Surrogate-model predictions

Mo2B(101) [I4/mcm]/GeO2(100) [P42/mnm]; ML-r²SCAN+rVV10 (remark: this method failed a lab check: work of separation); work of separation 2.5 J/m²
PtSn(10-10) [P63/mmc]/InPO4(010) [Cmcm]; ML-r²SCAN+rVV10 (remark: this method failed a lab check: work of separation); work of separation 0.8 J/m²
LuPd(110) [Pm-3m]/ZrAl3(001) [I4/mmm]; ML-r²SCAN+rVV10; work of separation 2.7 J/m²
P6/mmm SrPd5(10-10) on Pm-3m CuAu3(110); ML-r²SCAN+rVV10; work of separation 3 J/m²
Na(110) [Im-3m]/BaTiO3(100) [Amm2]; ML-r²SCAN+rVV10 (remark: this method failed a lab check: work of separation); work of separation 1.3 J/m²
V3B4(001) [Immm]/LaB6(111) [Pm-3m]; ML-r²SCAN+rVV10; work of separation 3 J/m²
Cu3Sn(100) [Pmmn]/YIr2(111) [Fd-3m]; ML-r²SCAN+rVV10; work of separation 3.3 J/m²
W2B(211) [I4/mcm]/SrTiO3(100) [Pm-3m]; ML-r²SCAN+rVV10 (remark: this method failed a lab check: work of separation); work of separation 2.3 J/m²
Ca(111)/BeAl2O4(101) stack; ML-r²SCAN+rVV10 (remark: this method failed a lab check: a work of adhesion's change between two substrates); work of separation 1.6 J/m²
Mg(0001) [P63/mmc]/YPd3(110) [Pm-3m]; ML-r²SCAN+rVV10; work of separation 2.9 J/m²
Nb(110) on NaF(001) (rock salt structure); ML-r²SCAN+rVV10 (remark: this method failed a lab check: a work of adhesion's change between two substrates); work of separation 0.4 J/m²
Na(110)/C-terminated W2C(110) stack; ML-r²SCAN+rVV10 (remark: this method has passed no lab check, and failed one on pairs that react); work of separation 1.5 J/m²
HfSiS(001) [P4/nmm]/W2B(211) [I4/mcm]; ML-r²SCAN+rVV10; work of separation 1.8 J/m²
LaCu2(10-10) [P6/mmm]/WSe2(0001) [P63/mmc]; ML-r²SCAN+rVV10 (remark: this method failed a lab check: work of separation); work of separation 1 J/m²
LaTe(100) [Fm-3m]/In(001) [I4/mmm]; ML-r²SCAN+rVV10; work of separation 1.3 J/m²
AcH2(111) [Fm-3m]/YOF(0001) [R-3m]; ML-r²SCAN+rVV10 (remark: this method failed a lab check: work of separation); work of separation 0.7 J/m²